Surrogate-model predictions

The Si_Zn-Ti_In complex in InGaZnO4 (P2/m) (an ordered alloy) was studied in ML-predicted HSE06, where its complex binding energy with E_F at mid-gap equals -0.47 eV.
Within estimated HSE06, an In_Si substitution next to Ni in place of one Si atom in diamond cubic Si is found to have an energy lowering upon pairing, In_Si(-1) + Ni_Si(0) → In_Si–Ni_Si(-1) of 0.65 eV.
Ga at a Si site paired with Nb replacing a Si atom in α-quartz SiO2 was studied in ML-predicted HSE06, where its energy lowering upon pairing, Ga_Si(-1) + Nb_Si(+1) → Ga_Si–Nb_Si(0) equals 1.2 eV.
Ag at a Ga site next to substitutional In on the Ga sublattice in zinc-blende GaP was studied in ML-HSE06, where its binding energy of the complex formed via Ag_Ga(-2) + In_Ga(0) → Ag_Ga–In_Ga(-2) equals -0.01 eV.
Substitutional H on the C site directly beside Si on the C sublattice in cubic diamond (C) was studied in ML-predicted HSE06, where its defect-pair binding energy for H_C(-1) + Si_C(0) → H_C–Si_C(-1) equals 2.69 eV.
A complex of W at a site normally held by In and the Be-on-In substitution at nearest-neighbour separation in c-In2O3 was studied in surrogate HSE06, where its charge-neutral pair binding energy equals 2.91 eV.
A nearest-neighbor pair of hafnium substituting for zirconium and a copper atom occupying a zirconium site in monoclinic ZrO2 was studied in ML-predicted HSE06, where its binding energy in the neutral charge state equals 0.04 eV.
Na occupying one Al site adjacent to a single Ca atom replacing Al in alpha-Al2O3 was studied in estimated HSE06, where its association energy for Ca_Al(-1) + Na_Al(-1) → Ca_Al–Na_Al(-2) equals 0.2 eV.